All results below come from a machine-learned surrogate that estimates what the named method would give; none is a calculation or measurement. Some random noise has been added.

The entry for a single scandium interstitial sitting between the Ba (bcc) film and the Si (001) surface (remark: an idealized interface) records the surrogate r²SCAN best-site segregation energy as -0.1 eV.
For the complex formed by a Li interstitial and a Sc interstitial (Li_{i}–Sc_{i}) in Si, we find the surrogate HSE06 binding energy (positive if they attract) (between neutral defects) to be 1.23 eV.
In the case of Sb (0001) on Ta2C (01-11) with phosphorus at a dose of 8.2e14 cm^-2 trapped beneath the film (remark: this method has passed no lab check, and failed one on pairs that react), the relaxed interfacial work of separation from surrogate r²SCAN+rVV10 is about 0.41 J/m^2.
For a Co(Ge)-O(i) pair in diamond-cubic Ge (Fd-3m, #227), the surrogate HSE06 binding energy E_b (energy cost of separating the pair) for neutral defects is 0.6 eV.
If surrogate HSE06 is used for the Ni interstitial adjacent to Si replacing F in cubic CaF2, the resulting binding energy (> 0 is attractive) for neutral pair from neutral constituents is 4.21 eV.
The surrogate HSE06 data give the complex binding energy (positive = bound) for neutral pair from neutral constituents for a nearest-neighbor V(Ge)–Ru(Si) pair in zinc-blende SiGe (ordered alloy structure) as about 2.0 eV.
In surrogate HSE06, the binding energy E<sub>b</sub> for neutral pair from neutral constituents (positive = bound) associated with Na on Ge's site next to Y on Ge's site in diamond-cubic Ge (Fd-3m) is 2.9 eV.
Surrogate r²SCAN+rVV10 puts the work of separation (relaxed, with the impurity staying on whichever surface gives the lower energy) for the interface between Au (111) and MoC (10-10) containing 12.2 atoms/nm² of oxygen (remark: this method has passed no lab check, and failed one on pairs that react) at 0.6 J/m^2.
In the case of the Al_Mo substitutional defect immediately neighbouring a single sulfur adatom in ML MoSe2, the neutral binding energy (referenced to the two isolated neutral defects, positive if pairing is favoured) from surrogate HSE06 is 0.8 eV.
The surrogate HSE06 functional places the full dissociation energy (cost of separating the cluster into a vacancy and individual dopants, all neutral) for a dopant-vacancy complex of composition InAl3V in diamond cubic silicon (#227) at about 5.12 eV.
We report the surrogate r²SCAN energy of segregation (dopant at the optimal interface site minus dopant in the semiconductor) for substitutional indium on the Si site at the Si (111) face beneath a layer of Zr (remark: an idealized interface) as -0.9 eV.
Density functional theory with surrogate r²SCAN+rVV10 puts the interfacial work of separation for the Mo (110)/YF3 (010) junction incorporating 10.8 atoms/nm² of aluminum (remark: this method failed a lab check: a work of adhesion's change between two substrates) at 0.8 J/m^2.
The relaxed interfacial work of separation obtained with surrogate r²SCAN+rVV10 for the Ag (111)/Zr-ended CaZrO3 (010) boundary decorated with manganese impurities at 4.2e14 cm⁻² (remark: this method failed a lab check: a work of adhesion's change between two substrates) is 1.4 J/m^2.
Based on surrogate r²SCAN, the segregation energy (dopant energy at the best interface site minus that inside the semiconductor) for an interstitial hafnium atom at the plane of contact between V3Ge and Si (111) (remark: an idealized interface) is estimated at -3.3 eV.
The surrogate HSE06 prediction for the association energy for neutral defects (energy released on pairing) of a vacancy of As next to Cd on B's site in cubic BAs (F-43m) is 3.8 eV.
For the interface segregation energy for vanadium at an interstitial site sitting between the Nb3Ga2 film and the Si (110) surface (remark: an idealized interface), the surrogate r²SCAN value is -2.76 eV.
Evaluating the work of separation for Au (111) deposited over 1.3e15 chlorine atoms per square centimetre on NiSi2 (110) (remark: not checked against measurements) with surrogate r²SCAN gives 0.61 J/m^2.
